Machine-learning estimates, not calculations

Task: estimate the ML-estimated hybrid DFT (HSE06) result for a Mg-on-Zr substitution next to a Ba-on-Zr substitution in monoclinic zirconia (remark: shallow levels aren't counted).
Answer: transition level below conduction band (0/-2) 3.81 eV

Task: estimate the surrogate hybrid DFT (HSE06) result for a Sc-on-Al substitution next to a P-on-Al substitution in alpha-alumina (remark: shallow levels aren't counted).
Answer: transition level below conduction band (-2/-4) 0.83 eV

Q: What does ML-estimated hybrid DFT (HSE06) give for Co at an interstitial site next to substitutional P in germanium-I?
A: The binding energy (positive if they attract) (P_Ge(+1) + Co_i(+1) + 2 e⁻ → P_Ge–Co_i(0)) is -0.11 eV.

Q: What does ML-estimated hybrid DFT (HSE06) give for a Sn-on-Al substitution next to a Sb-on-Al substitution in wurtzite aluminum nitride?
A: The binding energy (positive if they attract) (between neutral defects) is 0.63 eV.